Neither calculated nor measured, every value below is a machine-learned model's estimate of what the named method would find. Some random noise has been added.

The short answer is that the surrogate DFT-r2SCAN interfacial work of separation (both surfaces relaxed, impurity retained by the one that binds it more strongly) for the Ca(111)/Ti-terminated Ti2AlC(0001) interface after the addition of an amount of C equivalent to 0.57 ML (remark: not checked against measurements) is 2.51 J m-2.
The value we adopt for the surrogate DFT-HSE06 binding energy E<sub>b</sub> for neutral pair from neutral constituents (isolated defects minus complex) of a Si–H defect pair (Si<sub>O</sub>–H<sub>O</sub>) in rutile TiO<sub>2</sub> is -1.0 eV.
Within the surrogate r2SCAN+rVV10 approximation, the relaxed separation work for a film of TiN(001) on CoSi(001) with 2.6 atoms/nm² of Si at the interface (remark: this method has passed no lab check, and failed one on pairs that react) takes the value about 1.6 J m-2.
As for Fe on Zn's site next to interstitial Pd in zinc-blende ZnS (F-43m), the binding energy (positive if they attract) (between neutral defects) with surrogate DFT-HSE06 comes out at 1.61 eV.
Surrogate DFT-r2SCAN | a layer of Ag(001) on a substrate of RuB2(110) with N at a coverage of 0.62 ML sandwiched between them (remark: not checked against measurements) | work of adhesion (energy per area to part the interface into relaxed surfaces, leaving the impurity where the energy is lower) | 1.45 J m-2
The surrogate DFT-HSE06 data give the binding energy of the added interstitial for diamond-cubic germanium containing an interstitial Li atom attached to the dopant-decorated vacancy Zn2V (remark: all defects neutral) as 1.63 eV.
Next is Cu(111) on Sr-terminated SrMoO3(001) with B at 10.2 atoms per nm² trapped beneath the film (remark: not checked against measurements), where surrogate DFT-r2SCAN puts the relaxed work of separation (impurity left on the energetically preferred surface) at 1.7 J m-2.
The segregation energy (minimum dopant energy over interface sites minus its energy within the semiconductor) obtained with surrogate DFT-r2SCAN for Si substituting for Ge at the boundary between Ge(110) and a film of Sr5Ge3 (remark: an idealized interface) is 0.0 eV.
